Surrogate-model predictions

When Si occupying one C site in the first coordination shell of one Mg atom in place of a host C atom in 4H-SiC is calculated with ML-predicted HSE06 (remark: shallow levels aren't counted), the ε(+1/0) referenced to the valence band edge is 1.11 eV.